Approximate values from a learned model for possibly hypothetical materials

- monolayer WSSe (Se side down) on Au(100): ML-r2SCAN+rVV10 with HSE06 band edges (remark: this method failed a lab check) electron barrier 1.14 eV
- Cu(110)–GeSe monolayer interface: ML-r2SCAN+rVV10 with HSE06 band edges (remark: this method failed a lab check) electron barrier 0.86 eV
- Td-MoTe2–BiOBr monolayer interface: ML-r2SCAN+rVV10 with HSE06 band edges (remark: this method failed a lab check) electron barrier -0.11 eV
- Mo(110)–HfS2 monolayer interface: ML-r2SCAN+rVV10 with HSE06 band edges (remark: this method failed a lab check) electron barrier 0.41 eV